Within ML-r2SCAN, the point defect V_Si[0] in orthorhombic CsDySiS4 (P212121) (Si-rich) is found to have a ΔEf of 4.50 eV.

Within ML-r2SCAN+U, the point defect V_O[0] in tetragonal NaGdMo2O8 (sodium gadolinium molybdenum oxide) (I-4) (O-rich) is found to have a ΔEf of 4.83 eV.

The point defect V_C[0] in tetragonal Y4W5CN8 (P4122) (C-rich) was studied in ML-r2SCAN, where its ΔEf equals 0.80 eV.

Within ML-r2SCAN, the point defect V_P[0] in tetragonal ordered Mg0.5Cd0.5GeP2 (I-4) (P-rich) is found to have a ΔEf of 2.26 eV.

Within ML-r2SCAN, a neutral S vacancy in RbBaAsS4 (P21/m) (S-rich) is found to have a ΔEf of 0.80 eV.

Within ML-r2SCAN, the point defect V_Pt[0] in orthorhombic Pt-Ag compound PtAg2 (Cmcm) (Pt-rich) is found to have a ΔEf of 0.96 eV.

The point defect V_Ca[0] in tetragonal CaAl2GeN4 (I-42m) (Ca-rich) was studied in ML-r2SCAN, where its ΔEf equals 6.48 eV.

Within ML-r2SCAN, the point defect V_Ga[0] in rhombohedral ordered Ga0.5Al1.5O3 (R-3) (Ga-rich) is found to have a ΔEf of 9.87 eV.